Surrogate-model predictions

compound  theory  work per unit area to separate the interface into two free surfaces [J/m^2]
Sb(0001)/Ni(111)  ML-estimated r²SCAN+rVV10  1.86